Estimates, from a fitted model

# ML-estimated fundamental gap [eV]; ML-estimated high-frequency dielectric constant
FeVH4O6 | 2.3 3.7
wadeite-type Rb2ZrSi3O9 | 6.6 2.7
BBrO | 6.3 2.7
P212121 Cs2CdSi3Se8 | 2.8 4.7
CsBiTe2 | 0.54 12
Sr3Si(AsSe4)2 | 1.6 6.7
CsTl(PS4)2 | 2.6 4.7
Ba2CaSO6 | 5.2 3.4